All values below are estimates from a machine-learned model of what the named method would give, not calculations or measurements. Some random noise has been added.

In the case of the Au(001)/MnP-type NiGe(011) stack with N at an areal density of 3.7 nm^-2 between the layers (remark: not checked against measurements), the relaxed separation energy per unit area from estimated r2SCAN is 1.3 J/m².
Density functional theory with estimated HSE06 puts the complex binding energy (sum of the two neutral formation energies minus that of the neutral pair) for the 1NN complex of interstitial F with the Pt_Ge substitutional defect in SiGe, ordered as zinc blende (the real alloy is random) at about 0.7 eV.
The short answer is that the estimated HSE06 binding energy (cost of moving the two defects far apart, all species neutral) for the V_O defect adjacent to interstitial C in SrTiO3 is 3.69 eV.
Here the binding energy (drop in energy from two distant neutral defects to one neutral pair) for a single N interstitial with one Ta atom in an interstitial position as its nearest neighbour in litharge-type SnO is given by estimated HSE06 as 1.66 eV.
In the case of the Ir(001)/LaAlO3(11-20) (rhombohedral perovskite structure) boundary decorated with 4.1e14 H atoms per square centimetre (remark: this method failed a lab check: a work of adhesion's change between two substrates), the impurity-modified work of separation from estimated r2SCAN+rVV10 is 1.59 J/m².
The short answer is that the estimated r2SCAN+rVV10 work of separation for the Ce(111)/TiSi2(111) (C54 structure) junction incorporating an amount of N equivalent to 3/4 ML (remark: this method has passed no lab check, and failed one on pairs that react) is 1.8 J/m2.
Property: relaxed interfacial work of separation; system: the Pd(111)/anti-CdI2-type Ta2C(01-12) boundary decorated with O at 1/4 monolayer coverage (remark: this method has passed no lab check, and failed one on pairs that react); estimated r2SCAN+rVV10 value: 1.8 J/m2.
The estimated HSE06 data give the binding energy (energy released when two neutral defects form a neutral pair) for a single Cu interstitial and the Se_N substitutional defect side by side in cubic BN as 0.62 eV.
Our estimated HSE06 estimate of the pair binding energy (neutral charge states, negative if unbound) for the C_i defect immediately neighbouring the Ta interstitial in bixbyite In2O3 is 2.0 eV.
Here the binding energy of the added interstitial for a single BV defect in germanium after capturing the Nb_i defect (remark: all defects neutral) is given by estimated HSE06 as 4.2 eV.
The estimated HSE06 data give the defect-defect binding energy for the Au_Si substitutional defect as a nearest neighbour of an interstitial Mn atom in SiGe (F-43m) (remark: all defects neutral) as 2.03 eV.
The estimated HSE06 value of the association energy (energy released on pairing, with all species neutral) for a defect pair in ZnS with Pd substituting for Zn next to a single Br atom replacing S is 1.7 eV.
